Surrogate-model predictions

{"formula": "SiC", "sg": "P63mc", "case": "In migration by the interstitial mechanism, 4H, charge 0", "xc": "estimated r2SCAN", "migration barrier [eV]": 1.9}